These calculated values have been blurred a little, so none is exact.

The approximate DFT-HSE06 functional places the pair binding energy (isolated defects minus complex) for neutral pair from neutral constituents for the N-O pair (N_C–O_C) in 4H-SiC (P6_3mc) at about 0.75 eV.
Our approximate DFT-HSE06 estimate of the pair binding energy (isolated defects minus complex) for neutral pair from neutral constituents for the Be-H pair (Be_Ga–H_i) in β-Ga2O3 is 4.25 eV.
The pair binding energy (isolated defects minus complex) for neutral pair from neutral constituents for Cl on S's site next to a vacancy of S in 2H-WS2 (P63/mmc), according to approximate DFT-HSE06, is about 0.81 eV.
We consider the H-N pair (H_i–N_i) in AlN, for which the approximate DFT-HSE06 pair binding energy (isolated defects minus complex) for neutral pair from neutral constituents is 4.19 eV.
Turning to the Sn-Ta pair (Sn_Hf–Ta_Hf) in monoclinic HfO2, the approximate DFT-HSE06 pair binding energy (isolated defects minus complex) for neutral pair from neutral constituents amounts to -0.4 eV.
At the approximate DFT-HSE06 level, the pair binding energy (isolated defects minus complex) for neutral pair from neutral constituents for the C-La pair (C_O–La_Hf) in HfZrO4 (Pc, ordered arrangement of the alloy atoms) is about 3.19 eV.
Result for the Cl-Mg pair (Cl_O–Mg_Zr) in monoclinic ZrO2 (P2_1/c), approximate DFT-HSE06 level, pair binding energy (isolated defects minus complex) for neutral pair from neutral constituents: about 4.61 eV.
In approximate DFT-HSE06, the pair binding energy (isolated defects minus complex) for neutral pair from neutral constituents associated with the S-C pair (S_C–C_i) in diamond (C) (remark: the host may rearrange around S_C–C_i(0)) is 5.7 eV.
